ML-r²SCAN gives the (110) surface of Y2Pt4In3Ge (P-4m2) a surface energy of 1.08 J/m².

ML-GGA-PBEsol gives W<sub>3</sub>Cr<sub>2</sub>H(101) (No. 113) a surface energy of 3.24 J/m².